Machine-learning estimates, not calculations

ML-hybrid DFT (HSE06) run on 4H-CSi, B-Mg pair (B_Si–Mg_Si) finished: binding energy of the complex for neutral defects (positive means attraction) = 0.89 eV
surrogate hybrid DFT (HSE06) run on monoclinic HfO2 (P21/c), Ti on Hf's site next to interstitial Ni finished: binding energy of the complex for Ti_Hf′ + Niᵢ× -> (Ti_Hf–Niᵢ)′ (positive means attraction) = 0.54 eV
estimated hybrid DFT (HSE06) run on diamond cubic Si (Fd-3m), Cu-K pair (Cuᵢ–Kᵢ) finished: binding energy of the complex for neutral defects (positive means attraction) = 0.33 eV